Surrogate-model predictions

According to ML-HSE06, a complex of the Nb-on-Hf substitution and S at a site normally held by O at nearest-neighbour separation in polar orthorhombic HfO2 has a neutral complex dissociation energy of 0.53 eV.
According to ML-predicted HSE06, In on Hf's site next to a vacancy of O in HfZrO4 (Pc) (an ordered alloy) has a E_B (neutral) of 3.95 eV.
At the ML-estimated hybrid DFT (HSE06) level, a pair made of Si-site Sc and the vanadium interstitial in 4H-CSi (P63mc) shows an association energy for (Sc_Si-vanadium_i)^2+ formed from Sc_Si^- + vanadium_i^3+ (positive = bound) of 2.07 eV.